Neural-network predictions for real and hypothetical materials (not calculations)

* Ca2AsO3(PO4) (I-4m2, no. 119): ML-DFT (r2SCAN) hole mass 5.4 m₀
* Pb (111)/NiSi2 (111) (fluorite structure): ML-r2SCAN+rVV10 (remark: this method failed a lab check) reversible work per unit area to separate the interface into two free surfaces 1.18 J m-2
* La2Y3V3O15 (Cm), (011) surface: ML-r2SCAN+U+rVV10 ionisation energy 6.83 eV
* zinc orthogermanate (Fd-3m, no. 227), (1 1 1)-oriented surface, from the bulk band edges: ML-hybrid DFT (HSE06) ionisation energy 6.38 eV
* YNiB2 (Pnma, no. 62), (1 0 1)-oriented surface: ML-DFT (r2SCAN) electron work function 2.47 eV
* RbHf12Sn2Au7 (Cm), (110) surface: ML-DFT (r2SCAN) E_surf 1.22 J m-2
* ordered Cd0.5Zn0.5Te (R3m, no. 160), F_Te center: ML-hybrid DFT (HSE06) (remark: further charges may be stable) (+/0) donor level above the valence band 1.27 eV
* elemental manganese (R-3m, no. 166): ML-DFT (r2SCAN) ΔHf 0.06 eV/atom
* amorphous Si45Al40La15 oxide: ML-r2SCAN with HSE06's shift (remark: a learned potential made the glass; this method failed a lab check) predicted Tauc optical gap 6.59 eV
* SrGaTaO5 (C2/c, no. 15), V_Ta^× center, Ta-rich: ML-DFT (r2SCAN) formation energy E_f 16.41 eV
* Si0.64Al0.21La0.15OxNy glass (N/(N+O) = 0.27): an ML model of a learned potential density (d) 3.34 g/cc
* ZrO2 (001) [P4_2/nmc] on a SnO (001) [P4/nmm] substrate: ML-r2SCAN+rVV10 with HSE06 band edges valence band lineup (ZrO2 measured from SnO) -4.06 eV
* crystalline Mo3ScN4 on top of amorphous Al2O3: ML-DFT (r2SCAN) (remark: a learned potential made the glass) unrelaxed work of separation 1.53 J m-2
* Co2OsSi4 (I4_1/a, no. 88), (2 1 1)-oriented surface: ML-DFT (r2SCAN) E_surf 1.98 J m-2
* Pb-doped Ag at 600 K: ML-DFT (r2SCAN) free energy change per solute atom on segregation from the bulk to grain boundaries -0.30 eV
* amorphous Ta57Mg28Sc15 oxide: ML-hybrid DFT (HSE06) (remark: a learned potential made the glass) predicted Eg including tail states 4.85 eV
* Y5Cu2NiIr13Pd2 (R-3m, no. 166): ML-DFT (r2SCAN) predicted energy band gap 0.00 eV
* Ba2Sr2Mn4O11 (Cmmm, no. 65), at 300 K: ML-r2SCAN+U lattice contribution to thermal conductivity in the isotopically pure limit 5.3 W m-1 K-1
* SnO2-SiO2-WO3 glass (33 mol% SiO2 and 16 mol% WO3, balance SnO2): ML-r2SCAN+rVV10 (remark: a learned potential made the glass) mass per unit volume 5.00 g/cc
* MgBCrS4 (C2/m, no. 12): ML-DFT (r2SCAN) (remark: without LO-TO splitting) ω_max(Γ) 795 1/cm
* Sr in Cu at 450 K: ML-DFT (r2SCAN) free energy change per solute atom on segregation from the bulk to grain boundaries -1.99 eV
* gallium mononitride (P6_3mc, no. 186), Ca_Ga center: ML-hybrid DFT (HSE06) (remark: further charges may be stable) (+/0) donor level above the valence band 0.04 eV
* Cs2BO2(OH) (Pnma, no. 62): ML-DFT (r2SCAN) CBM effective mass 0.48 m₀
* Pt(NH3)2I2 (P-1, no. 2): ML-hybrid DFT (HSE06) predicted energy band gap 2.08 eV